Machine-learning estimates, not calculations

molybdenite (MoS2) (P6_3/mmc), N_S-Cr_i pair by ML-estimated HSE06 => binding energy (positive if they attract) (N_S(-1) + Cr_i(+2) → N_S–Cr_i(+1)) 1.49 eV
MgO (Fm-3m), Ga on Mg's site next to Sc on Mg's site by ML-HSE06 => binding energy (positive if they attract) (between neutral defects) 1.5 eV
3C-SiC (F-43m), P_C-Be_i pair by estimated HSE06 => binding energy (positive if they attract) (between neutral defects) 0.34 eV
Cu2O (Pn-3m), C on Cu's site next to Zr on Cu's site by ML-HSE06 => binding energy (positive if they attract) (C_Cu(+1) + Zr_Cu(+1) → C_Cu–Zr_Cu(+2)) 0.01 eV
Si, Ag_Si-Fe_i pair by ML-predicted HSE06 => binding energy (positive if they attract) (Ag_Si(-1) + Fe_i(0) → Ag_Si–Fe_i(-1)) 1.15 eV
AlN, Cl_N-P_Al pair by ML-predicted HSE06 => binding energy (positive if they attract) (between neutral defects) 3.32 eV
HfZrO4 (Pc), Li on Zr's site next to interstitial Cr, an ordered alloy by estimated HSE06 => binding energy (positive if they attract) (between neutral defects) 7.66 eV
GaSb, F_Sb-Na_Ga pair by ML-HSE06 => binding energy (positive if they attract) (Fermi level at the conduction band's bottom) 1.27 eV
bixbyite In2O3 (Ia-3), Be_In-Ti_In pair by estimated HSE06 => binding energy (positive if they attract) (Be_In(-1) + Ti_In(+1) → Be_In–Ti_In(0)) 0.48 eV
sapphire (Al2O3), Hf_Al-Cu_i pair by ML-estimated HSE06 => binding energy (positive if they attract) (Fermi level at mid-gap) -0.07 eV
tetragonal SrTiO3 (I4/mcm), Hf on Ti's site next to a vacancy of Ti by surrogate HSE06 => binding energy (positive if they attract) (Fermi level at the host's own trapped hole's level) -0.04 eV
InP, Ti_In-N_i pair by surrogate HSE06 => binding energy (positive if they attract) (Ti_In(+1) + N_i(0) → Ti_In–N_i(+1)) 0.51 eV
rhombohedral perovskite LaAlO3, As_Al-v_La pair by ML-predicted HSE06 => binding energy (positive if they attract) (Fermi level at the conduction band's bottom) -0.71 eV
m-HfO2, Li_i-N_i pair by surrogate HSE06 => binding energy (positive if they attract) (Fermi level at the conduction band's bottom) 0.75 eV
α-quartz SiO2 (P3_221), P_O-P_Si pair by ML-estimated HSE06 => binding energy (positive if they attract) (P_O(+1) + P_Si(+1) → P_O–P_Si(+2)) -0.23 eV
CdTe, Re_Cd-N_i pair by surrogate HSE06 => binding energy (positive if they attract) (Re_Cd(+1) + N_i(0) → Re_Cd–N_i(+1)) 0.47 eV
zinc blende SiGe, Pd_Si-Sn_Ge pair, ordered alloy by ML-HSE06 => binding energy (positive if they attract) (Fermi level at the valence band's top) 0.22 eV
rutile (TiO2), Ga_Ti-Mn_Ti pair by surrogate HSE06 => binding energy (positive if they attract) (between neutral defects) 0.66 eV
alpha-SnO (P4/nmm), As_Sn-K_Sn pair by ML-estimated HSE06 => binding energy (positive if they attract) (Fermi level at mid-gap) 0.56 eV
GaAs, P_Ga-Mn_i pair by ML-estimated HSE06 => binding energy (positive if they attract) (P_Ga(+1) + Mn_i(0) → P_Ga–Mn_i(+1)) 0.88 eV
zircon-type HfSiO4, K at the Si position next to the vanadium interstitial by ML-HSE06 => binding energy (positive if they attract) (K_Si(-1) + vanadium_i(+3) → K_Si–vanadium_i(+2)) 2.69 eV
CuAu-type InGaAs2, N_As-Y_Ga pair, ordered alloy by ML-HSE06 => binding energy (positive if they attract) (N_As(0) + Y_Ga(0) → N_As–Y_Ga(0)) 0.65 eV
monoclinic Ga2O3, Si_Ga-Te_O pair by ML-HSE06 => binding energy (positive if they attract) (Si_Ga(+1) + Te_O(+4) → Si_Ga–Te_O(+5)) -1.34 eV
monoclinic ZrO2 (P21/c), Si on Zr's site next to interstitial Mn by estimated HSE06 => binding energy (positive if they attract) (between neutral defects) 1.05 eV